Surrogate-model predictions

full-Heusler Co2MnSn(111) deposited on orthorhombic PtSi(101) was studied in ML-r2SCAN+rVV10, where its W_sep equals 3.7 J m⁻².
Within ML-r2SCAN+rVV10, tetragonal Pt2Si(101) deposited on cubic Co2MnSi(111) is found to have a W_sep of 4.4 J m⁻².